Estimates, from a fitted model

# ML-estimated melting point [K]; ML-estimated atomic volume [Å^3]; ML-estimated formation enthalpy [eV per atom]; ML-estimated Hill shear modulus [GPa]
VMo: 2358 14.6 -0.12 74
K7Br3O2: 891 30 -1.6 10.8
YbGaZnTe4: 1148 31 -0.8 15.4
Os2Ba: 1732 22 0.20 33.0
Gd2.98Nd0.02Ga5O12: 2039 11.9 -2.9 86
K2Ti3H9CN3: 823 11.4 -0.58 22.7
BiGaMnTe4: 961 31 -0.37 17.0
PbLu [Pm-3m, cubic]: 1641 27 -0.54 28.8